Surrogate-model predictions

MnGa(001) [P4/mmm]/PbTi3O7(001) [P2_1/m] interface; surrogate r²SCAN+rVV10 (remark: this method failed a lab check: work of separation); W_sep: 2.04 J/m^2
Mo2C(010) [Pbcn]/GeO2(110) [P4_2/mnm] interface; surrogate r²SCAN+rVV10 (remark: this method failed a lab check: work of separation); W_sep: 2.11 J/m^2
InI(010) [Cmcm]/Ga4GeO8(20-1) [C2/m] interface; surrogate r²SCAN+rVV10; W_sep: 0.42 J/m^2
Rh(110) [Fm-3m]/CaZn2P2(10-11) [P-3m1] interface; surrogate r²SCAN+rVV10 (remark: this method failed a lab check: work of separation); W_sep: 2.81 J/m^2
NaYS2(0001) [R-3m]/HfO2(10-1) [P2_1/c] interface; surrogate r²SCAN+rVV10; W_sep: 0.56 J/m^2
LuIr2(110) [Fd-3m]/YbHg(110) [Pm-3m] interface; surrogate r²SCAN+rVV10; W_sep: 3.12 J/m^2
Fm-3m LaBi(100) on F-43m ZnSe(110); surrogate r²SCAN+rVV10 (remark: this method failed a lab check: work of separation); W_sep: 0.47 J/m^2
Cmcm V2B3(010) on F-43m SiC(100); surrogate r²SCAN+rVV10 (remark: this method failed a lab check: work of separation); W_sep: 5.8 J/m^2
P63/mmc Ti3SiC2(0001) on P63/m Ba4Ta2O9(0001); surrogate r²SCAN+rVV10 (remark: this method failed a lab check: work of separation); W_sep: 0.6 J/m^2
Au(111) [Fm-3m]/ZnSe(100) [F-43m] interface; surrogate r²SCAN+rVV10 (remark: this method failed a lab check: work of separation); W_sep: 0.98 J/m^2
C(100) [Fd-3m]/Na2PtO2(001) [Immm] interface; surrogate r²SCAN+rVV10; W_sep: 1.14 J/m^2
Ni3Si(110) [Pm-3m]/SiGe(110) [F-43m] interface; surrogate r²SCAN+rVV10 (remark: this method failed a lab check: work of separation); W_sep: 4.01 J/m^2
Pnma Cr3C2(001) on P-4m2 AlInAs2(001) [zincblende (100)]; surrogate r²SCAN+rVV10 (remark: this method failed a lab check: work of separation); W_sep: 2.08 J/m^2
TiAl3(001) [I4/mmm]/LaP(100) [Fm-3m] interface; surrogate r²SCAN+rVV10 (remark: this method failed a lab check: work of separation); W_sep: 1.68 J/m^2
Zr3O(0001) [R-3c]/WSe2(0001) [P6_3/mmc] interface; surrogate r²SCAN+rVV10 (remark: this method failed a lab check: work of separation); W_sep: 1.9 J/m^2
Sb(01-15) [R-3m]/NbAs2(001) [C2/m] interface; surrogate r²SCAN+rVV10; W_sep: 1.6 J/m^2
Nb3S4(10-10) [P6_3/m]/HoHg(100) [Pm-3m] interface; surrogate r²SCAN+rVV10; W_sep: 2.51 J/m^2
Fm-3m Al(100) on R-3m KErS2(0001); surrogate r²SCAN+rVV10 (remark: this method failed a lab check: work of separation); W_sep: 0.25 J/m^2
Sn(110) [I4_1/amd]/HfS3(001) [P2_1/m] interface; surrogate r²SCAN+rVV10 (remark: this method failed a lab check: work of separation); W_sep: 0.41 J/m^2
P42/mnm IrO2(110) on I4/mmm La2BiO2(103); surrogate r²SCAN+rVV10; W_sep: 2.23 J/m^2
YH2(111) [Fm-3m]/Sr3SnO(100) [Pm-3m] interface; surrogate r²SCAN+rVV10; W_sep: 1.04 J/m^2
Co2Si(100) [Pnma]/Al2TiO5(011) [Cmcm] interface; surrogate r²SCAN+rVV10 (remark: this method failed a lab check: work of separation); W_sep: 1.43 J/m^2
I4/mmm In(001) on Ibam Ba2ZnAs2(010); surrogate r²SCAN+rVV10 (remark: this method failed a lab check: work of separation); W_sep: 0.84 J/m^2
Fm-3m Co2MnSi(110) on Pm-3m TbMg(100); surrogate r²SCAN+rVV10; W_sep: 3.05 J/m^2
Sb2Te3(0001) [R-3m]/Cs2SnCl6(111) [Fm-3m] interface; surrogate r²SCAN+rVV10; W_sep: 0.23 J/m^2
In(110) [I4/mmm]/PrMg2(111) [Fd-3m] interface; surrogate r²SCAN+rVV10; W_sep: 2.04 J/m^2
Fm-3m Co2MnGa(110) on Pnma MoGe2(001); surrogate r²SCAN+rVV10; W_sep: 3.55 J/m^2
SiC(100) [F-43m]/CdZnTe2(001) [P-4m2] [zincblende (100)] interface; surrogate r²SCAN+rVV10; W_sep: 2.04 J/m^2
LuMg(110) [Pm-3m]/NdPt2(110) [Fd-3m] interface; surrogate r²SCAN+rVV10; W_sep: 3.45 J/m^2
Ta5Si3(110) [I4/mcm]/RuB2(001) [Pmmn] interface; surrogate r²SCAN+rVV10; W_sep: 5.2 J/m^2
Y2C(10-14) [R-3m]/SrCO3(101) [Pnma] interface; surrogate r²SCAN+rVV10 (remark: this method failed a lab check: work of separation); W_sep: 0.87 J/m^2
P-6m2 MoP(10-11) on F-43m NbRuSb(110); surrogate r²SCAN+rVV10 (remark: this method failed a lab check: work of separation); W_sep: 3.25 J/m^2